Properties predicted by machine learning (not first-principles results).

crystal & space group & case & theory & remark & result \\
\hline
amorphous Zr39Ga35C26 oxynitride with 22% N & - & - & ML-r²SCAN+rVV10 & a learned potential made the glass & formation energy -2.36 eV/atom \\
CaZrO$_{3}$ & Pnma, orthorhombic & - & ML-r²SCAN & - & electronic permittivity 4.28 \\
C6H4I2N2NiSe & Pmma & - & ML-r²SCAN+rVV10 & without LO-TO splitting & top optical phonon 3259 cm-1 \\
Be$_{6}$SiO$_{8}$ & Cmc2$_{1}$, orthorhombic & - & ML-r²SCAN & - & mean electron mass 0.56 m_e \\
Mg2CdTe3 & Cc & interstitial H, in the growth that favours it most & ML-r²SCAN+rVV10 with HSE06 band edges & further charges may be stable & formation energy with Fermi level in mid gap 1.98 eV \\
Co$_{3}$Si$_{5}$ & C2/m, monoclinic & (10$\bar{1}$)-oriented surface & ML-r²SCAN+rVV10 & - & work function 4.93 eV \\
Sr$_{2}$ZrO$_{4}$ & I$\bar{4}$m2, tetragonal & vacant Sr site (Va$_{\mathrm{Sr}}$), Δμ at the growth limit of lowest defect ΔH$_{f}$ & ML-r²SCAN with HSE06 band edges & further charges may be stable & formation energy with Fermi level in mid gap 0.51 eV \\
PbHfGa$_{2}$O$_{6}$ & P6$_{3}$/m, hexagonal & - & ML-HSE & - & energy of formation -2.23 eV/atom \\
HfRhPt & Imma, orthorhombic & (100)-oriented surface & ML-r²SCAN & - & adsorption energy of CH3 by r2SCAN -0.03 eV \\
S4O3(AsO4)2 & P-1 & - & ML-r²SCAN & - & bulk modulus 11.7 GPa \\
Pm-3m RuAl(110) on Ia-3 Lu2O3(110) & - & - & ML-r²SCAN+rVV10 with HSE06 band edges & this method failed a lab check & electron barrier 2.27 eV \\
a-Zr$_{0.38}$Y$_{0.32}$Sc$_{0.3}$O$_{1.519}$N$_{0.114}$ & - & - & ML-r²SCAN+rVV10 & a learned potential made the glass & Young's modulus 130 GPa \\